Estimates from a network trained on simulations:

[ML-r2SCAN+rVV10] Sn4GeS10 (R-3m, #166), (10-14) slab: ionization energy = 6.16 eV
[ML-DFT (r2SCAN)] NbTa3Te8 (P-3m1, #164): shear modulus = 18.0 GPa
[ML-r2SCAN+rVV10 with HSE06 band edges] Pr2O2Te(101) deposited on SnSe(100) [Pnma] (remark: 4f levels left out): valence offset (film less substrate) = 0.05 eV
[ML-r2SCAN+rVV10] Ag2GeMo2S3 (Pm, #6): plasma frequency = 2.10 eV
[an ML model of the study of adsorption in HSE06+D4 (starting from r2SCAN+rVV10's structures)] RbP5 (Pmc21), (110) surface: adsorption energy of CO by HSE06+D4 = -0.28 eV
[ML-DFT (r2SCAN)] LaErGe2 (Cmcm, #63), (131) slab: surface energy = 0.92 J/m2
[ML-HSE06+SOC] Ge/GaAs0.75Sb0.25 on Si(110) (remark: this method failed a lab check): electron barrier from the first layer into the second = 0.04 eV
[ML-DFT (r2SCAN)] RhPrPbNaO6 (P2_1, #4): energy of formation = -1.81 eV/atom
[ML-r2SCAN with HSE06 band edges] In2BaO4 (P2_1/c, #14), F_{O} defect (remark: further charges may be stable): transition level above valence band (+1/0) = 2.66 eV
[ML-r2SCAN with HSE06 band edges] Sc2Pt deposited on InAs(100) (remark: this method failed a lab check): electron barrier = -0.57 eV
[ML-DFT (r2SCAN)] SnTa2Zr (Cmcm, #63): plasma frequency = 3.35 eV
[ML-r2SCAN+rVV10] I2Mo2O11 (Imm2, #44): energy of formation = -1.25 eV/atom